# Properties predicted by machine learning for real and hypothetical materials (not first-principles results)

Within ML-r2SCAN and PBEsol+U, rhombohedral Cr₃GaPtSe₈ (space group R3m) is found to have a frequency of the strongest IR mode of 253 cm^-1.
tetragonal AsBiCa₄O (space group I4mm) was studied in ML-r2SCAN+rVV10 and r2SCAN, where its frequency of the strongest IR mode equals 342 cm^-1.
monoclinic Cu₂HfMgO₄ (space group C2/m) was studied in ML-r2SCAN+U and HSE06, where its frequency of the strongest IR mode equals 364 cm^-1.
orthorhombic AgInSe₄Sn (space group Imma) was studied in ML-r2SCAN, where its frequency of the strongest IR mode equals 156 cm^-1.